At the ML-r2SCAN level, the Ca-Sn-Bi compound Ca4SnBi4 (space group P212121) shows a gravimetric heat capacity at constant volume (298 K) of 0.20 J/(g K).
According to ML-r2SCAN+rVV10, K2Mg3GeSb4 (space group C222) has a gap to the next-higher conduction band of 1.3 eV.
According to ML-r2SCAN, Sr2Pt4InMo3 (space group P-4m2) has a localized surface plasmon resonance quality factor −ε_1/ε_2 at 633 nm of 0.1.
According to ML-r2SCAN, the La-Hf-Pd compound LaHf2Pd3 (space group P4/mmm) has a Poisson's ratio σ of 0.37.
According to ML-r2SCAN, Co3Pd7 (space group Amm2) has an incompressibility K of 181 GPa.
At the ML-r2SCAN, against HSE06's band edges level, Na substituting for Sr in strontium hafnium oxide Sr2HfO4 (space group P42/ncm) shows a deepest defect transition level, from the nearer of the VBM and CBM of 1.1 eV.
According to ML-r2SCAN, the Ti-Sn-Al compound Ti2SnAl2 (space group P4/m) has an ε_2^inter(0.5 eV) of 60.
At the ML-r2SCAN+rVV10 level, Rb6Sr3U3Fe4Se18S2 (space group P-1) shows an energy separation to the next conduction band of the same spin of 0.0 eV.
According to ML-r2SCAN+rVV10, hexagonal CdS(11-20) on an orthorhombic MgB4(101) substrate has an interfacial dipole of 1.6 eV.
According to ML-r2SCAN, AgCuPd (space group I4mm) has a lowest free-carrier plasma energy of 6.8 eV.
At the ML-r2SCAN level, the Ba-Au-Ga-Sn compound Ba2Au4GaSn3 (space group P-4m2) shows a ρλ product along the best axis of 14 ×10⁻¹⁶ Ω m².
At the ML-r2SCAN level, ZrFePo (space group F-43m) shows a vibrational Helmholtz free energy at 50 K of 30 meV per atom.
At the ML-r2SCAN level, the scandium magnesium antimonide ScMg4Sb5 (space group P4/mmm) shows a largest principal plasma frequency of 7.7 eV.
According to ML-r2SCAN, Nb4NiO9 (space group P2/c) has a vibrational part of the static dielectric constant of 18.
According to ML-r2SCAN, Be3Ge9Cu5 (space group Cmcm) has a total DOS at the Fermi energy of 0.22 per eV per atom.
According to ML-r2SCAN, Al4V3Fe3SiSn (space group Pmmn) has a Poisson's ratio σ of 0.22.
According to ML-r2SCAN, La3Mg3Ir2In (space group P-62m) has an ε_2^inter(1.25 eV) of 30.
According to ML-r2SCAN, the Y-Mn-Rh compound Y4MnRh5 (space group P4/mmm) has a CIELAB lightness L* of 74.
At the ML-r2SCAN level, RuInCd3Nb2Ti (space group P4/mmm) shows a R(650 nm) of 58 %.
According to ML-r2SCAN+rVV10, orthorhombic BiTi8O7(010) on a trigonal BaMg2Sb2(0001) substrate, fit 2 has a shortest film–substrate distance of 2.3 Å.
According to ML-r2SCAN+rVV10, the barium sulfide Ba2S3 (space group C2/c) has a net magnetization of 0.00 μB/atom.
At the ML-r2SCAN+rVV10 level, R-3m PdCoO2(01-12) on Fm-3m K2S(111), fit 4 shows a shortest film–substrate distance of 2.5 Å.
According to ML-r2SCAN+U and HSE06, Sc2ZrVO6 (space group R3) has a maximum longitudinal g coefficient of 22 mV m/N.
At the ML-r2SCAN and HSE06 level, CuNbO3F (space group P-1) shows a frequency of the highest polar LO mode of 976 cm^-1.